Surrogate-model predictions

* Fd-3m C(111) on Cmcm Ca3VN3(010): estimated r²SCAN+rVV10 ideal work of separation (W_sep) 0.7 J m-2
* cubic PbS(100)/tetragonal ZnF2(100) junction: estimated r²SCAN+rVV10 ideal work of separation (W_sep) 0.41 J m-2
* Pbam Ru5Si3(010) on Fm-3m NaF(100): estimated r²SCAN+rVV10 (remark: this method failed a lab check: work of separation) ideal work of separation (W_sep) 0.5 J m-2
* hexagonal InN(10-10)/tetragonal RbAgO(110) junction: estimated r²SCAN+rVV10 ideal work of separation (W_sep) 0.85 J m-2